Machine-learning estimates, not calculations

| Formula | System | Method | Binding energy (Fermi level at mid-gap) [eV] |
|---|---|---|---|
| m-HfO2 | N on the O sublattice with Te substituting for O as its nearest neighbour | ML-estimated HSE06 | 0.28 |